Estimates for ideal, clean interfaces

1. Pm-3m NdZn(111) on Pm-3m PrB6(111): ML-predicted r2SCAN+rVV10 interface separation energy 2.26 J/m2
2. cubic SrTiO₃ (110) deposited on perovskite GdScO₃ (100): ML-predicted r2SCAN+rVV10 interface separation energy 2.97 J/m2
3. P6/mmm TiB2(10-12) on R-3m Y2C(0001): ML-predicted r2SCAN+rVV10 interface separation energy 2.95 J/m2
4. trigonal IrGe₄ (101̄1) deposited on tetragonal MoSi₂ (001): ML-predicted r2SCAN+rVV10 interface separation energy 2.59 J/m2
5. β-Ta₂N (101̄0) deposited on orthorhombic Co₂Si (001): ML-predicted r2SCAN+rVV10 interface separation energy 3.95 J/m2
6. cubic CaO (100) deposited on tetragonal CaMoO₄ (001): ML-predicted r2SCAN+rVV10 interface separation energy 0.58 J/m2
7. CrB-type TaB (010) deposited on tetragonal Ba₄As₂O (101): ML-predicted r2SCAN+rVV10 (remark: this method failed a lab check: work of separation) interface separation energy 1.52 J/m2
8. delafossite PtCoO₂ (0001) deposited on monoclinic CoGe (100): ML-predicted r2SCAN+rVV10 interface separation energy 4.8 J/m2